These calculated values have been blurred a little, so none is exact

[approximate DFT-HSE06] alpha-quartz SiO₂, complex formed by an interstitial Li atom and O-site N (Liᵢ–N_O): E_bind for neutral pair from neutral constituents (energy cost of separating the pair) = 5.32 eV
[approximate DFT-HSE06] α-GaN, complex formed by a Ga self-interstitial and Ga-site Al (Gaᵢ–Al_Ga) (remark: Al_Ga–Ga_i(+3) has rearranged away from the named sites): E_bind for Al_Ga⁰ + Gaᵢ³⁺ -> (Al_Ga-Gaᵢ)³⁺ (energy cost of separating the pair) = 0.53 eV
[approximate DFT-HSE06] α-Al₂O₃ (#167), complex formed by Al-site Ga and Al-site Ca (GaAl–CaAl): E_bind for Ca_Al⁰ + Ga_Al⁰ -> (Ca_Al-Ga_Al)⁰ (energy cost of separating the pair) = -0.36 eV
[approximate DFT-HSE06] m-HfO₂, complex formed by O-site S and Hf-site Nb (SO–NbHf) (remark: some electrons of Nb_Hf–S_O(-2) may be the host's own; a level of Nb_Hf–S_O may be missing): E_bind for Nb_Hf⁻ + S_O⁻ -> (Nb_Hf-S_O)²⁻ (energy cost of separating the pair) = 0.63 eV
[approximate DFT-HSE06] 4H-SiC, complex formed by an interstitial O atom and an interstitial N atom (Oᵢ–Nᵢ) (remark: N_i–O_i can rearrange into a lower defect; the host may rearrange around N_i–O_i(+1); N_i can rearrange into a lower defect): E_bind for Nᵢ⁺ + Oᵢ⁰ -> (Nᵢ-Oᵢ)⁺ (energy cost of separating the pair) = 2.48 eV